Surrogate-model predictions

formula & symmetry & case & method & result \\
\hline
baddeleyite-type HfO₂ & - & Cu-K pair (Cuᵢ–Kᵢ) & surrogate HSE & binding energy of the complex (Cuᵢ[-] + Kᵢ[-] ⇌ (Cuᵢ-Kᵢ)[2-], positive if bound) 0.31 eV \\
4H-SiC & P6₃mc & Al-N pair (Al_Si–Nᵢ) & estimated HSE & binding energy of the complex (EF = Ev + Eg/2, positive if bound) 0.42 eV \\